Surrogate-model predictions for known or invented materials (not simulated directly)

We ran ML-DFT (r2SCAN) on Ti2N (space group I41/amd) and found that its least unscreened plasma energy over polarisations is 2.60 eV.